Estimates, from a fitted model

Columns: ML-estimated static dielectric constant; ML-estimated thermal conductivity [W/m·K]; ML-estimated ΔH_f [eV/atom]; ML-estimated band gap [electronvolts]
RbScP2O7: 7.6, 2.62, -2.95, 6.10
CaZrTa2O8: 27.9, 2.24, -3.39, 4.62
ErAlO3: 15.6, 6.7, -3.77, 7.85
O7Cl5: 4.56, 2.10, -0.01, 3.67
Co0.03DyO6TaTi0.97 [Pnma, No. 62]: 33.7, 2.13, -3.41, 3.30
Ca2GdV4BO15: 10.1, 2.60, -2.87, 3.13
NdIrO3 [P63cm, No. 185]: 14.6, 5.2, -2.32, 1.48
Ba2YNbCe0.016Se0.02O6.012: 44.1, 2.94, -3.43, 3.64
NaP3: 9.7, 3.14, -0.25, 1.93
CCd0.05Mg0.95O3: 7.1, 6.2, -2.27, 6.42
CaSr3Ta2O9 [P-3m1]: 28.4, 2.37, -3.35, 4.56
TaLaSiO6: 27.8, 2.81, -3.38, 4.74
Sr5Sb2As2O15: 13.4, 1.77, -2.51, 4.40
ordered Mg0.5Zn1.5GeO4: 7.4, 5.1, -2.11, 4.88
Ca3Mo3N8: 15.2, 7.4, -0.77, 1.85
SrMg2FeF8: 6.8, 1.94, -3.58, 4.81
Sr3MgO4: 13.3, 3.80, -3.04, 5.39
Ba2Gd0.85Dy0.15NbCe0.018O6.036: 42.9, 2.34, -3.38, 4.01
CaMn2SiSe2O10: 9.1, 1.61, -2.04, 3.74
Mn2InAsO6: 12.0, 3.76, -1.88, 2.79
ZnVAgO4: 9.6, 1.20, -1.76, 2.42
CeTiNbO6: 38.4, 2.21, -3.36, 2.31
LiGeBiO4: 17.2, 1.80, -1.81, 3.63
Mn2Co2P2O9: 8.6, 2.80, -2.19, 4.07